ZnRh2Se4 (Fd-3m), vanadium-on-rhodium substitution by ML-r2SCAN with HSE06 band edges (remark: further charges may be stable) -> transition level ε(0/−1) measured from the VBM 1.05 eV
tungsten sulfoselenide (WSeS) (R3m), point defect S_W by ML-DFT-HSE06 (remark: further charges may be stable) -> transition level ε(0/−1) measured from the VBM 0.77 eV